# Predictions of a model fitted to DFT for materials that may not exist

formula & symmetry & system & functional & remark & result \\
\hline
C12H18N2S4 & P21/c & - & ML-r2SCAN+rVV10 & - & hole mass 6.2 m_e \\
amorphous zirconium-silicon-phosphorus (35 at.% Zr, 49 at.% Si and 16 at.% P) & - & - & ML-r2SCAN & a learned potential made the glass; the modulus is about 15% above a fully relaxed glass's & Young's modulus 126 GPa \\
a-Nb-Ta-La-O (cation ratio Nb:Ta:La = 55:28:17) & - & - & ML-r2SCAN & a learned potential made the glass & static dielectric constant 21.5 \\
BL Nb2NiSe6 & - & - & ML-r2SCAN+rVV10 & this method failed a lab check & work of separation 0.347 J/m² \\
TaMo2 & P-6m2 & (10-10) surface & ML-r2SCAN & - & work function 4.25 eV \\
amorphous nickel-copper-boron alloy (71 at.% Ni, 7 at.% Cu and 22 at.% B) & - & - & ML-r2SCAN & a learned potential made the glass & density 8.41 g/cm³ \\
TlBTe3 & P21/c & Tl vacancy, in the growth that favours it most & ML-r2SCAN+rVV10 with HSE06 band edges & further charges may be stable & formation energy with Fermi level in mid gap 0.00 eV \\
orthorhombic FeAl6(100) contact to cubic C(100), fit 2 & - & - & ML-r2SCAN+rVV10 with HSE06 band edges & this method failed a lab check & electron barrier 4.38 eV \\
Rh2TeBr3 & C2/m & - & ML-HSE06 & - & predicted band gap 1.17 eV \\
YCo & R-3m & - & ML-r2SCAN+rVV10 & - & plasma frequency 2.39 eV \\
Cu8In & I4/mmm & (107) surface & ML-r2SCAN & - & surface energy 1.37 J/m² \\
KGe2Se3 & R-3m & - & ML-r2SCAN+rVV10 & - & mean electron mass 0.44 electron masses \\
PbTiO3/Ag0.5K0.5NbO3 heterojunction on a (001) KNbO3 substrate & - & - & an ML model of a dielectric-dependent hybrid with spin–orbit coupling & this method failed a lab check & hole barrier from the first layer into the second 0.70 eV \\
Mg2BeZn2Se5 & Imm2 & - & ML-DD-RSH-CAM with spin-orbit coupling & - & predicted band gap 3.63 eV \\
RbNbO(P2O7) & P-1 & - & ML-HSE06 & - & predicted band gap 4.61 eV \\
I41md NbAs(001) on Fm-3m ThN(100) & - & - & ML-r2SCAN+rVV10 & this method failed a lab check & work of separation 2.89 J/m² \\
C20H26Cl6N6O4Gd & P-1 & - & ML-r2SCAN+rVV10 & - & predicted band gap 2.41 eV \\
roterbärite (BiCuPdSe3) & - & iron-on-bismuth substitution & ML-r2SCAN with HSE06 band edges & further charges may be stable & transition level above valence band (0/-1) 0.51 eV \\
Y3Ge4 & Cmcm & - & ML-r2SCAN & - & predicted band gap 0.00 eV \\
Sr2ZnI6 & Pc & (010) surface, from the bulk band edges & ML-r2SCAN & - & ionization potential 6.67 eV \\
Ga2(HPO3)3·4H2O & P21 & - & ML-r2SCAN & - & shear modulus 18.9 GPa \\
fcc Pd(100) on a cubic ScPdSb(100) substrate & - & - & ML-r2SCAN+rVV10 & this method failed a lab check & work of separation 3.11 J/m² \\
LaIn6Ge4Pd10Au2 & Pm & - & ML-r2SCAN, from the Fermi surface & - & mean plasma frequency 3.99 eV \\
NiAl2GeO6 & R3 & (0001) surface & ML-r2SCAN & - & surface energy 1.52 J/m² \\
film of Ba3Lu on a-HfO2 & - & - & ML-r2SCAN & a learned potential made the glass; this method failed a lab check & effective work function 3.25 eV \\
Li4(OH)3I & P21/m & Li on H's site & ML-HSE06 & further charges may be stable & transition level above valence band (+1/0) 0.84 eV \\
In0.8125Al0.1875As0.1875Sb0.8125/Hg0.375Cd0.625Se0.5625Te0.4375 heterojunction on a (110) InSb substrate & - & - & ML-HSE06 with spin–orbit coupling & this method failed a lab check & hole barrier from the first layer into the second 0.52 eV \\
Sr0.5Pb0.5Hf0.75Ge0.25O3/BaZrO3 heterojunction on a (001) PrScO3 substrate & - & - & an ML model of a dielectric-dependent hybrid with spin–orbit coupling & this method failed a lab check & electron barrier from the first layer into the second -0.17 eV \\
N-terminated diamond(001)/YIr2 interface & - & - & ML-r2SCAN with HSE06 band edges & this method failed a lab check & electron barrier 3.48 eV \\
N10H18O4Pb & P-1 & - & ML-r2SCAN+rVV10 & - & shear modulus 7.8 GPa \\
bilayer SbPSe4 & - & - & ML-r2SCAN+rVV10 & this method failed a lab check & work of separation 0.258 J/m² \\
MnCu5Au4 & C2/m & - & ML-r2SCAN & - & bulk modulus 148 GPa \\